Calculated results with some random noise added

| Crystal | Space group | System | Functional | Result |
|---|---|---|---|---|
| o-HfO2 | Pca21 | nearest-neighbor pair of interstitial H and Ti in place of one Hf atom | approximate HSE06 | transition level above valence band (+1/0) 3.76 eV |
| corundum (Al2O3) | - | nearest-neighbour pair of substitutional Si on the Al site and Ge occupying one Al site | approximate HSE06 | position of the +2/0 level above the VBM 4.89 eV |
| Si | Fd-3m | mobile interstitial Ta in the +1 charge state, diamond-cubic, unpaired electrons: 2 | approximate r2SCAN | energy barrier for diffusion (excluding formation) (in all three dimensions) 1.91 eV |